Estimates from a network trained on simulations:

[ML-r²SCAN] SrSc2Se4(0001) slab (R3, no. 146): specific surface energy = 0.53 J/m^2
[ML-r²SCAN] SrScSi2 (I41/amd), (118) surface: specific surface energy = 0.93 J/m^2
[ML-r²SCAN] Mn7Re(CO3)16(10-1) slab (P-1, no. 2): specific surface energy = 0.35 J/m^2
[ML-r²SCAN] Pt3ZnSn6(112) slab (I4/mmm, no. 139): specific surface energy = 0.54 J/m^2
[ML-r²SCAN] Ag2GaPt6(100) slab (P21/c, no. 14): specific surface energy = 1.43 J/m^2
[ML-r²SCAN] Th3Li2N4 (Immm), (011) surface: specific surface energy = 1.08 J/m^2
[ML-r²SCAN] Nb3Hf2B4C3(11-20) slab (P63mc, no. 186): specific surface energy = 2.92 J/m^2
[ML-r2SCAN+rVV10] Ce2Re2Ag6TeS3O10(001) slab (P-1, no. 2): specific surface energy = 0.42 J/m^2